Throughout this document, values are a machine-learned model's estimates of what the named functional would produce, not calculations or measurements. Some random noise has been added.

Within the ML-estimated HSE06 approximation, the complex binding energy for neutral pair from neutral constituents (positive = bound) for Fᵢ-Te(As) in cubic boron arsenide takes the value about 1.2 eV.
What does ML-estimated HSE06 give for the binding energy (positive if they attract) (between neutral defects) of a selenium dopant on a nitrogen site complexed with a zinc interstitial in wurtzite GaN? 0.1 eV.
The ML-estimated HSE06 binding energy (positive if they attract) (between neutral defects) for the In_Ga–Cd_Ga complex in beta-Ga2O3 (C2/m) is about 0.5 eV.
ML-estimated HSE06 puts the E$_b$ (energy cost of separating the pair) for neutral pair from neutral constituents for the La–Zn complex (La$_{\mathrm{Zr}}$–Zn$_{\mathrm{i}}$) in monoclinic ZrO$_2$ at 4.81 eV.
Going by ML-estimated HSE06, the binding energy of the complex (positive if bound) for neutral defects for the S vacancy next to substitutional P on the S site in cubic zinc sulphide should be 3.20 eV.
For a system consisting of Sc incorporated on the Zr sublattice next to As incorporated on the O sublattice in zircon (ZrSiO4), the ML-estimated HSE06 binding energy (energy released on pairing) for neutral pair from neutral constituents is 1.9 eV.
With exchange and correlation described by ML-estimated HSE06, the binding energy (positive if they attract) (between neutral defects) for the bromine-molybdenum pair (BrO–MoGe) in rutile germania is about 2.6 eV.
Here the association energy for neutral defects (isolated defects minus complex) for the Pt-Se pair (Pt<sub>N</sub>–Se<sub>O</sub>) in sinoite (Si<sub>2</sub>N<sub>2</sub>O) is given by ML-estimated HSE06 as about 0.4 eV.
Our ML-estimated HSE06 estimate of the defect-pair binding energy for the Sc adatom next to one Ta atom adsorbed on the sheet in ML molybdenum ditelluride (remark: all defects neutral) is about 0.79 eV.
ML-estimated HSE06 predicts the binding energy (positive if they attract) (between neutral defects) for H on C's site next to Sr on Si's site in 4H-SiC (P63mc) to be 3.2 eV.
Result for the H-Au pair (H<sub>O</sub>–Au<sub>In</sub>) in monoclinic IGZO (P2/m, No. 10, ordered alloy), ML-estimated HSE06 level, E<sub>bind</sub> (neutral pair from neutral constituents, isolated defects minus complex): 0.64 eV.
